Machine-learning estimates, not calculations

cubic TaIr3(111) on a L12 ScRh3(110) substrate
functional: ML-r²SCAN+rVV10
work per unit area to separate the interface into two free surfaces: 4.53 J/m²

pyrochlore Bi2Ir2O7(100) on a monoclinic LuNbO4(010) substrate
functional: ML-r²SCAN+rVV10
remark: this method failed a lab check: work of separation
work per unit area to separate the interface into two free surfaces: 1 J/m²

FeB-type ZrGe(001) on a MAX-phase Ti2GaN(0001) substrate
functional: ML-r²SCAN+rVV10
work per unit area to separate the interface into two free surfaces: 3.77 J/m²

RuAl(110)/MnP-structured NiGe(210)
functional: ML-r²SCAN+rVV10
remark: this method has passed no lab check, and failed one on pairs that react
reversible work per unit area to separate the interface into two free surfaces: 3.2 J/m²